Estimates from a network trained on simulations for materials that may not exist.

| crystal | space group | case | method | remark | result |
|---|---|---|---|---|---|
| hexagonal Nb5N6(0001) deposited on cubic Ta(110), fit 3 | - | - | ML-r²SCAN+rVV10 | this method failed a lab check | interfacial work of separation 3.33 J/m2 |
| monoclinic La2NiMnO6 | #12 | - | ML-r²SCAN+U+rVV10 | - | predicted E_gap 1.77 eV |
| AgInSeS | Cc | Tm on the Ag site | ML-r²SCAN+rVV10 with HSE06 band edges | further charges may be stable; 4f levels left out | (+/0) CTL above the VBM 1.21 eV |
| Al2O3 covered by ZnTa | - | - | ML-r²SCAN | a learned potential made the glass | unrelaxed work of separation 1.13 J/m2 |
| rhombohedral Ta11V3Sn6O49 | #161 | - | ML-r²SCAN+U | - | effective mass of holes 10.2 m₀ |
| rhombohedral K6Be3(BO3)4 | #161 | - | ML-r²SCAN | without LO-TO splitting | top zone-centre optical mode 1411 cm⁻¹ |
| CsPt2S3 | R-3m | - | ML-evGW0 | - | predicted E_gap 2.43 eV |
| tetragonal Ac2RuRhGe2 | #115 | (001) facet | ML-GGA-PBEsol | - | γ_surf 0.41 J/m2 |